Output of a DFT surrogate.

With ML-HSE06 with spin–orbit coupling, we obtain for AlP0.25Sb0.75/InAs0.25P0.75 on In0.25Ga0.75As(001) (remark: this method failed a lab check) an Ec(InAs₀.₂₅P₀.₇₅) - Ec(AlP₀.₂₅Sb₀.₇₅) of -0.46 eV.
With ML-DFT (r2SCAN), we obtain for Ta5W4B2 (P4/mbm) a plasma energy ħω_p of 3.99 eV.
Calculations on the (001) surface of Sc2TiGe2O10 (C2/m) (from the bulk band edges) with ML-hybrid DFT (HSE06) yield an ionisation energy of 8.40 eV.
Calculations on a Se-site vacancy (V_{Se}) in Li₂PtSe₂ (Cmc2₁, no. 36) with ML-DD-RSH-CAM (remark: further charges may be stable) yield an ε(1+/0) − Ev of 0.63 eV.